A fitted model's guesses:

NaLi2Sb (space group Fm-3m), Li_Na–Na_Li double antisite, charge: 0 by ML-r2SCAN+rVV10 => close anti-site pair energy 0.41 eV
ZrTaNb2MoC4 (space group R-3m) by ML-PBEsol + spin-orbit coupling => bulk resistivity at room temperature 35.0 micro-ohm cm
Fe2Pd3Pt4Rh3(101) (space group Cmmm) by ML-DFT-r2SCAN => specific surface energy 2.09 J m⁻²
AlAuGe (space group Pnma), (100) surface by an ML model of the study of adsorption in HSE06+D4 (starting from r2SCAN's structures) => HSE06-D4 Ead of O -0.82 eV
Ag2BiSbSe4 (space group Imma) by ML-r2SCANh => ε∞ 18.7
SrZr2O2 (space group Pnnm) by ML-r2SCAN+rVV10 => shear elastic modulus 75 GPa
amorphous Zr0.9Mg0.1O1.9 on InGaAs2 by ML-r2SCAN with hybrid band edges (remark: a learned potential made the glass; this method failed a lab check) => conduction band offset (CBO, barrier for electrons) 2.40 eV
Os(0001)/NbC(001) stack by ML-r2SCAN+rVV10 (remark: this method failed a lab check) => work of separation 3.68 J m⁻²